Within ML-DFT-r2SCAN, Si23Sn [Pmmn] is found to have a C66 of 56.3 GPa.

Ba4Mg3Si [Pmm2] was studied in ML-DFT-r2SCAN, where its C66 equals 14.3 GPa.

Within ML-DFT-r2SCAN, As2Cu5GeHfNi5 [P4/mmm] is found to have a C66 of 36.6 GPa.

Ca2Co3Ni [Pmm2] was studied in ML-DFT-r2SCAN, where its C66 equals 33.5 GPa.

Within ML-DFT-r2SCAN, Si3Sr4Zn [P4/mmm] is found to have a C66 of 32.0 GPa.

Within ML-DFT-r2SCAN, O8Pd3Zn2 [C2/m] is found to have a C66 of 15.0 GPa.

Within ML-DFT-r2SCAN, LaMnNiPt3 [I4/mmm] is found to have a C66 of 60.0 GPa.

Sr4NbZn3 [Pmmm] was studied in ML-DFT-r2SCAN, where its C66 equals 22.4 GPa.

Au2B2Y [Fddd] was studied in ML-DFT-r2SCAN, where its C66 equals 34.4 GPa.

Au8Ca4Ga3La2 [Pnma] was studied in ML-DFT-r2SCAN, where its C66 equals 27.3 GPa.

B3Ba4CsO9 [Pnma] was studied in ML-DFT-r2SCAN, where its C66 equals 27.0 GPa.

Pb7SBr12 [P41] was studied in ML-r2SCAN+rVV10, where its C66 equals 12.9 GPa.

dicesium pentafluoroaluminate [P4/mmm] was studied in ML-DFT-r2SCAN, where its C66 equals 8.6 GPa.

Within ML-DFT-r2SCAN, Pd5Au2In [I4/mmm] is found to have a C66 of 51.8 GPa.

Al5MgPt6 [Immm] was studied in ML-DFT-r2SCAN, where its C66 equals 87.0 GPa.

BaYAgS3 [P21/m] was studied in ML-DFT-r2SCAN, where its C66 equals 35.1 GPa.